A fitted model's guesses (not first-principles results).

ML-r2SCAN+rVV10 predicts that amorphous (MgO)0.78(GeO2)0.22 (remark: a learned potential made the glass) has a density of 3.5 g/cm^3.
ML-HSE06 hybrid DFT gives In on Bi's site in CsBi2InSe5 [P-1] (remark: further charges may be stable) a (0/−) charge transition level above the VBM of 1.5 eV.
ML-r2SCAN with HSE06's shift gives amorphous Sb66Ge9Se12Te13 (remark: a learned potential made the glass; this method failed a lab check) an estimated optical gap E_opt from Tauc extrapolation of 0.3 eV.
ML-r2SCAN meta-GGA predicts that Ti2PdZn3 [Fmmm] has a compression modulus of 127 GPa.